ML-DFT-r2SCAN gives SrMg5Rh4 [P4/mmm] a universal anisotropy index of 0.9.